formula & symmetry & method & valence-band hole effective mass [m0] \\
\hline
SrInSbO$_6$ & P312, trigonal & ML-r²SCAN+U & 6.6 \\